Surrogate-model predictions

## ScGe₂(010) [Cmcm] with a MnAs(101̄0) [P6₃/mmc] overlayer
surrogate r2SCAN+rVV10 results
ideal work of separation (W_sep): 1.77 J/m^2

## ZnO(101̄0) [P6₃mc] with a TaC(100) [Fm3̄m] overlayer
surrogate r2SCAN+rVV10 results
remark: this method failed a lab check: work of separation
ideal work of separation (W_sep): 1.6 J/m^2

## CdP₂(100) [Pna2₁] with a ZrRh₃(110) [Pm3̄m] overlayer
surrogate r2SCAN+rVV10 results
remark: this method failed a lab check: work of separation
ideal work of separation (W_sep): 2.9 J/m^2

## K₂PtS₂(011) [Immm] with a Ta₂GaC(0001) [P6₃/mmc] overlayer
surrogate r2SCAN+rVV10 results
remark: this method failed a lab check: work of separation
ideal work of separation (W_sep): 1.28 J/m^2

## Sr₃BiN(110) [Pm3̄m] with a Zr₅Te₄(100) [I4/m] overlayer
surrogate r2SCAN+rVV10 results
remark: this method failed a lab check: work of separation
ideal work of separation (W_sep): 0.49 J/m^2

## BiNbO₄(010) [Pnna] with a Ta₂Ni(110) [I4/mcm] overlayer
surrogate r2SCAN+rVV10 results
remark: this method failed a lab check: work of separation
ideal work of separation (W_sep): 3.04 J/m^2

## P63/mmc Tc(0001) on P21/m ZrTe3(001)
surrogate r2SCAN+rVV10 results
ideal work of separation (W_sep): 1.75 J/m^2

## TlSbTe₂(112̄0) [R3̄m] with an YZn(100) [Pm3̄m] overlayer
surrogate r2SCAN+rVV10 results
remark: this method failed a lab check: work of separation
ideal work of separation (W_sep): 2.26 J/m^2